Approximate values from a learned model (not simulated directly).

Crystal & Space group & Theory & Formation energy [eV/atom] \\
\hline
Al$_3$SbO$_7$ & P1 & ML-DFT-HSE06 & -2.56 \\
zinc iodide (ZnI$_2$) & Ibam & ML-r2SCAN+rVV10 & -0.63 \\
Ir$_5$NiHf$_2$ & Pbam & ML-r2SCAN+rVV10 & -0.79 \\
Al$_2$ZnNi & Pnma & ML-DFT-r2SCAN & -0.33 \\